Neural-network predictions for possibly hypothetical materials (not first-principles results)

According to ML-DFT (r2SCAN), LaZnRu in Imma has a bulk modulus of 99 GPa. According to ML-DFT (r2SCAN), Ba2Rh2Zn in Pca21 has a bulk modulus of 49 GPa. According to ML-DFT (r2SCAN), TiCo4Ir5 in P4/mmm has a bulk modulus of 259 GPa. At the ML-r2SCAN+rVV10 level, Hf4Cu3NiSn4O20 in I2_12_12_1 shows a bulk modulus of 191 GPa. At the ML-DFT (r2SCAN) level, BaSrPt2Sn2 in P-3m1 shows a bulk modulus of 60 GPa. At the ML-r2SCAN+rVV10 level, AlBr2 in Pnna shows a bulk modulus of 12 GPa. According to ML-DFT (r2SCAN), La2ScAgO in P4/mmm has a bulk modulus of 77 GPa. According to ML-r2SCAN+rVV10, CdBeSe2 in I-42d has a bulk modulus of 67 GPa. According to ML-r2SCAN+rVV10, La2MgCBi in P4/mmm has a bulk modulus of 70 GPa. At the ML-DFT (r2SCAN) level, ZrMnGe4 in R-3 shows a bulk modulus of 95 GPa. At the ML-DFT (r2SCAN) level, Os3IrP4 in R3 shows a bulk modulus of 241 GPa. According to ML-DFT (r2SCAN), Y2Sc3Ni3Rh8 in P2_1/m has a bulk modulus of 164 GPa.